# Learned estimates of DFT results (not calculations)

[ML-r²SCAN] orthorhombic yttrium bismuth tantalum oxide (YBi3Ta4O16) (C222, no. 21): high-frequency dielectric constant ε_∞ = 5.28